Compound; Space group; System; Theory; Surface energy [J/m²]
Mn2Se3; R-3; (10-11) surface; ML-r2SCAN; 0.4
HgSnSe2; P2_1/c, No. 14; (100) face; ML-r2SCAN+rVV10; 0.2